Estimates, from a fitted model

Each compound, then its ML-estimated highest zone-centre phonon frequency [wavenumbers]
R-3m Li2CaC2O6 1456
BaGeSi3S9 596
SbS 302
NaN8 (sodium nitride) (Fddd) 2281
Nd0.3Ce0.7H1.92 (neodymium cerium hydride) 1144
SmSbO4 749
K3VTe4 306
HoNiRh3 intermetallic 267